# Predictions of a model fitted to DFT for known or invented materials

1. In₂Ga in P2₁/c, #14: ML-r²SCAN density of states at the Fermi level 0.37 per eV per atom
2. SnAg₂Mg₂ in Immm, #71: ML-r²SCAN DFT+SOC formation energy -0.1 eV atom⁻¹
3. zinc diphosphide in I4₁22, #98: ML-r2SCAN shifted to the HSE06 gap optical absorption coefficient for vertical transitions at a wavelength of 589 nm 0 per μm
4. Cu₄Mg₂Zn₃ in C2/m, #12: ML-r²SCAN elastic constant C44 57 GPa
5. Sn₃Y₈SeS₄ in R3̄m, #166: ML-r²SCAN lowest plasmon energy 16 eV
6. PtPu₃ in Pm3̄m, #221: ML-r²SCAN lowest plasmon energy 12 eV
7. AuBi₃Se₂ in P3̄m1, #164: ML-r²SCAN cohesive energy per atom 2.7 eV atom⁻¹
8. In₂AsPO₈ in I4₁/amd, #141: ML-r²SCAN conduction-band effective mass along c 0.3 m₀
9. PtSb(101̄0) (P6₃/mmc) grown on HfB₂(101̄1) (P6/mmm): ML-r2SCAN+rVV10 shortest interatomic distance across the interface 2.2 Å
10. Au3SnSb2 in I4/mmm: ML-r²SCAN (ρλ)_max (worst transport axis) 11 ×10⁻¹⁶ Ω m²
11. ordered Ba₀.₂₅Ca₀.₇₅Au₂ in R3m, #160: ML-r²SCAN CIE 1976 lightness 82
12. Mg2Ga3Cu in Fmmm: ML-r²SCAN unscreened intraband plasma energy 6.9 eV